# Properties predicted by machine learning for real and hypothetical materials

[ML-DFT-r2SCAN] NiSrGe (P213): modulus of elasticity in shear = 26.9 GPa
[ML-r²SCAN+rVV10 with HSE06 band edges] Zn2GeSiAs4 (I-4), Ge_Zn center, in the growth that favours it most (remark: further charges may be stable): formation energy with the Fermi level at midgap = 1.37 eV
[ML-r²SCAN+rVV10 with HSE06 band edges] P63mc CdBr2(0001) [4H polytype] on P-3m1 AgScSe2(10-10): band offset VBM(CdBr2) − VBM(AgScSe2) = -2.22 eV
[ML-DFT-r2SCAN] W2Pt4Fe3Y3 (P21/c): E_form = -0.55 eV atom⁻¹